Estimates, from a fitted model

For each compound: ML-estimated specific resistance [μΩ·cm]; ML-estimated volume per atom [Å^3]; ML-estimated formation energy [eV atom⁻¹]; ML-estimated bulk modulus [GPa]
PrMg4Al12 is 28.7 19.24 -0.16 67
MnCr₂Te₄ is 672 24.8 -0.43 41.7
Ni₃Te₄ is 44.9 20.5 -0.25 67
Zr4Pt3 is 150 19.19 -1.0 162
Sr3Co4Si13 is 73 16.14 -0.40 105
Er₃Sn₄Ag₄ is 42.5 22.4 -0.49 76
Fe₅SiGe₂ is 198 12.35 -0.21 162
RbOs2As2 is 133 22.2 -0.22 53
WTa₂ is 18.1 17.28 -0.06 232
KNi2Te2 is 206 23.7 -0.49 33.5
NdB₂Pd₂C is 85 12.94 -0.55 176
CsEu(FeSb)4 is 204 24.5 -0.34 39.4
Sm(CoNb)₂ is 61 17.34 -0.15 125
CdGa2 is 14.9 20.0 0.00 58
Zr2Sc2C3 is 46.6 14.27 -1.0 154
Al₂Ni₃Pb₂ is 38.5 16.60 -0.26 92
Nb₄FeS₈ is 346 17.71 -1.2 82
LuPd₂O₄ is 104 11.65 -1.8 180
Al3O is 40.5 14.33 -1.1 102
Fe₂Nb₉S₆ is 186 16.50 -0.8 155
Nb₂AlC₀.₉₉Si₀.₀₁ is 33.3 14.41 -0.55 180
Hf₂ZrAlFe₂ is 117 17.05 -0.33 139
Ni₃In₂S₁.₉₂Se₀.₀₈ [R-3m, no. 166] is 74 16.02 -0.46 86
Al₂CuS₄ is 177 17.81 -1.1 87
Sc₅As₃ is 182 19.92 -1.3 92
YC4 is 27.6 11.38 -0.14 123
SrPd₂As₀.₆P₁.₄ is 22.6 18.10 -0.8 95
GaGePt is 50 16.79 -0.49 142
Sm₃TlC is 128 24.9 -0.52 75
B₂Os₅Si is 75 11.78 -0.20 364
GdRhSi₃ is 52 16.92 -0.80 122
Ho₈Rh₅N₁₂ is 85 12.86 -1.2 185